Machine-learning estimates, not calculations

Within estimated HSE06, a N atom occupying an O lattice site adjacent to a La atom occupying an In lattice site in bixbyite In2O3 in #206 is found to have a binding energy (positive if they attract) (between neutral defects) of -0.16 eV.
Within ML-predicted HSE06, interstitial Cl next to interstitial Na in 2H-WS2 in P63/mmc (remark: shallow levels aren't counted) is found to have a transition level above valence band (+1/0) of 0.71 eV.
A Fe interstitial adjacent to a Cu interstitial in zircon-type HfSiO4 was studied in ML-HSE06, where its binding energy (positive if they attract) (between neutral defects) equals 1 eV.
Within estimated HSE06, a P atom occupying a F lattice site adjacent to a Li atom occupying a Ca lattice site in alpha-CaF2 (remark: shallow levels aren't counted) is found to have a transition level above valence band (+3/+1) of 3.55 eV.
Within ML-HSE06, a vanadium interstitial adjacent to a Ti atom occupying a Si lattice site in 4H-SiC (remark: shallow levels aren't counted) is found to have a transition level above valence band (0/-1) of 2.68 eV.
Within ML-HSE06, P at a substitutional site adjacent to In at a substitutional site in C in #227 (remark: shallow levels aren't counted) is found to have a transition level above valence band (+2/+1) of 0.28 eV.
Within ML-HSE06, a B atom occupying a Mo lattice site adjacent to an As atom occupying a S lattice site in 2H-MoS2 is found to have a binding energy (positive if they attract) (Fermi level at the valence band's top) of 1.38 eV.
Within ML-HSE06, Nb migration by the vacancy mechanism in GaP in F-43m (zinc-blende, on Ga's site, paired with a vacancy of Ga, charge -2) is found to have a migration barrier of 2.23 eV.
Within estimated HSE06, a vacancy of Si next to interstitial Mn in beta-Si3N4 in P63/m (remark: shallow levels aren't counted) is found to have a transition level above valence band (+1/0) of 1.01 eV.
Within ML-predicted HSE06, Ge on In's site next to Mg on In's site in zinc-blende InP in F-43m is found to have a binding energy (positive if they attract) (Ge_In(+1) + Mg_In(-1) → Ge_In–Mg_In(0)) of 0.29 eV.
Within ML-estimated HSE06, a Mn interstitial adjacent to a Te atom occupying an O lattice site in corundum (Al2O3) is found to have a binding energy (positive if they attract) (Te_O(+2) + Mn_i(+3) → Te_O–Mn_i(+5)) of -1.1 eV.
Within ML-HSE06, an O interstitial adjacent to a Ba atom occupying a Hf lattice site in baddeleyite-type HfO2 is found to have a binding energy (positive if they attract) (Ba_Hf(0) + O_i(0) → Ba_Hf–O_i(0)) of 1.6 eV.
Within estimated HSE06, a Sr atom occupying a Ga lattice site adjacent to a Ca atom occupying a Ga lattice site in wurtzite GaN (remark: shallow levels aren't counted) is found to have a transition level above valence band (+1/0) of 0.4 eV.
Within estimated HSE06, a Sn atom occupying a Zr lattice site adjacent to a Si atom occupying an O lattice site in monoclinic ZrO2 in #14 (remark: shallow levels aren't counted) is found to have a transition level above valence band (0/-2) of 3.24 eV.
A Zn interstitial adjacent to a C atom occupying an O lattice site in zincite (ZnO) was studied in ML-predicted HSE06, where its binding energy (positive if they attract) (between neutral defects) equals 2.67 eV.
O hopping between interstitial positions in zinc-blende GaAs (neutral) was studied in surrogate r2SCAN, where its migration barrier equals 1.96 eV.